Estimates, from a fitted model

compound | ML-estimated volume per atom [Å^3]
ThCu3 is 17.35
ThPdTl is 23.3
U<sub>4</sub>Co<sub>2</sub>InGe<sub>4</sub> is 19.59
ThTlGe is 25.4
BaHo<sub>4</sub>S<sub>13</sub>U<sub>2</sub> is 22.6
UAgH<sub>2</sub>O<sub>3</sub>F<sub>3</sub> is 12.83
U<sub>5</sub>Mn<sub>24</sub> (#217) is 14.41
Pu<sub>2</sub>Au<sub>5</sub> is 20.2
ThTeSeO<sub>7</sub> is 14.67
NaNpLu<sub>5</sub>O<sub>12</sub>F is 13.31
U3Mg2O9F16 is 15.45
K<sub>4</sub>U<sub>2</sub>V<sub>2</sub>O<sub>13</sub> (#59) is 16.58
PuTh<sub>2</sub>Fe<sub>24</sub>Ir<sub>2</sub> is 14.23
UTi<sub>6</sub>Ge<sub>6</sub> is 16.80
U<sub>2</sub>Cd<sub>17</sub> is 22.1
AmP<sub>9</sub>N<sub>16</sub> is 11.44
U<sub>3</sub>Cs<sub>6</sub>Mo<sub>5</sub>O<sub>27</sub> is 19.85
UH4C5NBrO3 is 13.39
KPuSe<sub>7</sub>As<sub>2</sub> is 27.8
KUCuGe3 is 22.4
K<sub>5</sub>U<sub>4</sub>AuS<sub>2</sub>O<sub>22</sub> is 16.93
Na<sub>3</sub>Mn<sub>4</sub>U<sub>2</sub>O<sub>12</sub> is 12.63
CsURuO<sub>7</sub> is 18.49
K2HU2BrO6 is 17.80